Neither calculated nor measured, every value below is a machine-learned model's estimate of what the named method would find. Some random noise has been added.

The surrogate r2SCAN value of the work of adhesion (energy per area to part the interface into relaxed surfaces, leaving the impurity where the energy is lower) for the Au(001)/spinel-structured MgGa2O4(001) boundary decorated with 1.12 ML of S (remark: not checked against measurements) is about 0.05 J m⁻².
For interstitial Pd at the interface that SiGe(001) forms with Yb (remark: an idealized interface), the segregation energy per atom (most stable interface position minus a position inside the semiconductor) expected from surrogate r2SCAN is about -2.60 eV.
Surrogate r2SCAN+rVV10 puts the relaxed separation work (lower of the values for leaving the impurity on the film or on the substrate) for the Sb(0001)-on-B-terminated aluminium diboride-structured HfB2(0001) interface carrying a sheet density of 6.9e14 H atoms per cm² (remark: this method has passed no lab check, and failed one on pairs that react) at 0.5 J m⁻².
When a defect pair of Mg replacing Ce and Si replacing O in fluorite ceria is treated with surrogate HSE06, the binding energy of the complex (neutral defects, energy cost of separating the pair) is 2.74 eV.
We consider the Au(111)/Co2Si-structured Ni2Si(210) interface with 8.9e14 F atoms per square centimetre (remark: not checked against measurements), for which the surrogate r2SCAN film-substrate work of separation (including relaxation, with the impurity remaining on the surface where it is more stable) is 0.25 J m⁻².
System: a single Ta interstitial at an interface site in the Mo3Si/Si(111) stack (remark: an idealized interface); functional: surrogate r2SCAN; segregation energy: -1.7 eV.
System: a layer of Sr(001) on a substrate of orthorhombic perovskite-structured LaScO3(100) with C at an areal density of 8.7 nm^-2 sandwiched between them (remark: not checked against measurements); functional: surrogate r2SCAN; relaxed separation work: 0.5 J m⁻².
In this work, the impurity-modified work of separation for the Al(111)/Hf-terminated aluminium diboride-structured HfB2(0001) interface with 6.7 atoms of Si per square nanometre (remark: not checked against measurements) at the surrogate r2SCAN level is 1.74 J m⁻².
Surrogate HSE06 predicts the binding energy of the complex for neutral pair from neutral constituents (isolated defects minus complex) for N on O's site next to interstitial Na in HfSiO4 (I41/amd) to be 4.7 eV.
Evaluating the pair binding energy (> 0 is attractive) for neutral pair from neutral constituents for the Re–Pd complex (Re(Si)–Pd(Si)) in zinc-blende SiGe (ordered alloy) with surrogate HSE06 gives about 0.62 eV.
Property: pairing energy for neutral pair from neutral constituents (energy cost of separating the pair); system: a Sn–Al defect pair (Sn(Ge)–Al(i)) in zinc-blende Si0.5Ge0.5 (ordered mixed crystal); surrogate HSE06 value: about 0.16 eV.
Next is the Ag_i–Ta_Ge complex in rutile GeO2 (P42/mnm), where surrogate HSE06 puts the complex binding energy (neutral defects, positive if bound) at about 0.23 eV.
The interfacial work of separation that surrogate r2SCAN+rVV10 assigns to a layer of Rh(001) on a substrate of Al2O3(0001) (corundum type) with H at a dose of 2.0e14 cm^-2 sandwiched between them (remark: this method failed a lab check: a work of adhesion's change between two substrates) is 1.55 J m⁻².
System: an overlayer of Al3Sc(111) on B-terminated aluminium diboride-structured VB2(0001) with an amount of N equivalent to 0.75 ML at the buried interface (remark: not checked against measurements); functional: surrogate r2SCAN; relaxed film-substrate work of separation: about 0.5 J m⁻².
The table lists the surrogate HSE06 binding energy (positive if they attract) (between neutral defects) for the Fe_Si-V_O associate in alpha-quartz SiO2 as 3.07 eV.
The binding energy (neutral pair from neutral constituents, isolated defects minus complex) that surrogate HSE06 assigns to Co on Si's site next to Fe on Si's site in diamond cubic Si (Fd-3m) is 1.0 eV.
Surrogate HSE06 binding energy E$_b$ (energy released on pairing) for neutral pair from neutral constituents for a manganese–hydrogen defect pair (Mn$_{i}$–H$_{S}$) in cubic zinc sulfide: about 2.7 eV.
The surrogate r2SCAN+rVV10 number for the relaxed separation work (lower of the values for leaving the impurity on the film or on the substrate) of a film of Ag(001) on delafossite-structured PdCoO2(01-12) with 3.5 atoms of H per square nanometre at the interface (remark: this method has passed no lab check, and failed one on pairs that react) is 1.6 J m⁻².
